Estimates for ideal, clean interfaces

compound & theory & remark & work of separation [J/m²] \\
\hline
cubic TiRu(100)/hexagonal Co(10-10) & ML-estimated r²SCAN+rVV10 & - & 4.74 \\
cubic LaH2(110)/rhombohedral NaInSe2(01-12) & ML-estimated r²SCAN+rVV10 & this method failed a lab check: work of separation & 1.81 \\